Properties predicted by machine learning (not first-principles results)

| Crystal | Theory | Remark | Work of separation [J/m²] |
|---|---|---|---|
| P6₃/m LaBr₃ (101̄0) on a Pm3̄n Mo₃Si (110) substrate | ML-r2SCAN+rVV10 | this method failed a lab check | 1.09 |
| Fm3̄m TiN (100) on a Fm3̄m Al (111) substrate | ML-r2SCAN+rVV10 | this method failed a lab check | 1.33 |
| Pnma MgB₄ (001) on a R3̄m CdCl₂ (0001) substrate | ML-r2SCAN+rVV10 | this method failed a lab check | 0.33 |
| P6̄m2 WC (101̄0) on a Fd3̄m Si (111) substrate | ML-r2SCAN+rVV10 | this method failed a lab check | 3.37 |
| Fm3̄m SrO (100) on a R3̄m KErTe₂ (101̄1) substrate | ML-r2SCAN+rVV10 | this method failed a lab check | 0.30 |
| I4/mmm HfH₂ (101) on a P3̄m1 SnSe₂ (0001) substrate | ML-r2SCAN+rVV10 | this method failed a lab check | 1.68 |
| Fm-3m PtIn2(110) on P4/mmm NbRu(101) | ML-r2SCAN+rVV10 | this method failed a lab check | 2.89 |
| R3̄ MnTiO₃ (011̄2) on an I4̄3d Cu₁₅Si₄ (100) substrate | ML-r2SCAN+rVV10 | this method failed a lab check | 1.48 |
| P4/mbm Mo₃B₂ (110) on a Pbca ZnAs (001) substrate | ML-r2SCAN+rVV10 | this method failed a lab check | 2.86 |
| P6/mmm YSi₂ (101̄1) on a Pnma LaFeO₃ (100) substrate | ML-r2SCAN+rVV10 | this method failed a lab check | 1.44 |
| Cmcm ZrSi₂ (001) on a P4₂/mnm RuIn₃ (101) substrate | ML-r2SCAN+rVV10 | this method failed a lab check | 2.19 |
| P2₁/m HfTe₃ (001) on a P6/mmm YGa₂ (101̄1) substrate | ML-r2SCAN+rVV10 | this method failed a lab check | 0.96 |